ML-DFT (r2SCAN) gives Sr5PdAg2 (P21) a lowest plasma frequency of 1.80 eV.
ML-DFT (r2SCAN) predicts that Rh₁₅Zn₆Ti₁₀Sc (P6̄m2) has a lowest plasma frequency of 1.88 eV.
ML-DFT (r2SCAN) gives Ni5As2 (P63cm) a lowest plasma frequency of 1.80 eV.
ML-DFT (r2SCAN) gives Ru₁₅Pd₃TcTa₁₈ (P6₃/mmc) a lowest plasma frequency of 1.98 eV.
ML-DFT (r2SCAN) gives TlFe₂Zr₈ (C2/m) a lowest plasma frequency of 1.61 eV.
ML-r2SCAN+rVV10 gives Sc6Sb2AsPo3 (P-6m2) a lowest plasma frequency of 1.75 eV.
ML-DFT (r2SCAN) gives NbPd₈Sb₂ (C2/m) a lowest plasma frequency of 2.38 eV.
ML-DFT (r2SCAN) gives Sc10GaSn7 (Pbcn) a lowest plasma frequency of 1.36 eV.
ML-DFT (r2SCAN) gives Ga₄Fe₅Ge (P4/mmm) a lowest plasma frequency of 1.95 eV.
ML-r2SCAN+rVV10 gives LiPdLa₂N (P6₃/mmc) a lowest plasma frequency of 2.63 eV.
ML-DFT (r2SCAN) gives La2Cu2Zn15 (R-3m) a lowest plasma frequency of 3.64 eV.
ML-DFT (r2SCAN) predicts that Pd₄Cu₇Mn (P1̄) has a lowest plasma frequency of 4.39 eV.
ML-DFT (r2SCAN) predicts that SnCo2Zn4 (P42/mnm) has a lowest plasma frequency of 2.37 eV.
ML-DFT (r2SCAN) gives Al₅Au₄Sc₂ (Immm) a lowest plasma frequency of 2.49 eV.
ML-DFT (r2SCAN) gives Mo₆NaSe₈ (Pm) a lowest plasma frequency of 0.73 eV.
ML-DFT (r2SCAN) predicts that RhPdGa₈Li (C2/m) has a lowest plasma frequency of 4.82 eV.
ML-DFT (r2SCAN) gives Al₄Ag₃ScSr₂ (P4̄m2) a lowest plasma frequency of 2.44 eV.
ML-DFT (r2SCAN) gives Ga₃PdNi₄Sr₂ (P4̄m2) a lowest plasma frequency of 2.87 eV.
ML-DFT (r2SCAN) gives Fe₄RhGeB₂ (I4/mcm) a lowest plasma frequency of 3.02 eV.
ML-DFT (r2SCAN) predicts that GaAlTa₄LaC₄ (Cmm2) has a lowest plasma frequency of 1.68 eV.
ML-DFT (r2SCAN) predicts that Pt₂Rh₅Fe (I4/mmm) has a lowest plasma frequency of 4.09 eV.
ML-DFT (r2SCAN) gives PdTiGe (P6̄2m) a lowest plasma frequency of 1.14 eV.
ML-DFT (r2SCAN) predicts that Zn₅HfCa₄ (P4/mmm) has a lowest plasma frequency of 2.79 eV.
ML-DFT (r2SCAN) predicts that TiRuSi (P-62m) has a lowest plasma frequency of 1.71 eV.
ML-DFT (r2SCAN) predicts that Sn₃Zr₈SrN₆O (P4/nmm) has a lowest plasma frequency of 0.77 eV.
ML-DFT (r2SCAN) predicts that GaCrSb (P4/nmm) has a lowest plasma frequency of 2.03 eV.
ML-DFT (r2SCAN) gives Hf6AlFe2Mo6Pt8 (Cmcm) a lowest plasma frequency of 1.68 eV.
ML-DFT (r2SCAN) gives Ce (P6₃/mmc) a lowest plasma frequency of 3.90 eV.
ML-DFT (r2SCAN) gives AuPt₂Sc₂ (Immm) a lowest plasma frequency of 3.48 eV.
ML-DFT (r2SCAN) predicts that Fe4Se3 (I4/mmm) has a lowest plasma frequency of 0.36 eV.
ML-DFT (r2SCAN) predicts that GaRh₅Fe₂ (I4/mmm) has a lowest plasma frequency of 3.36 eV.
ML-DFT (r2SCAN) gives ScAg₂Rb₃F₉ (P3̄m1) a lowest plasma frequency of 0.19 eV.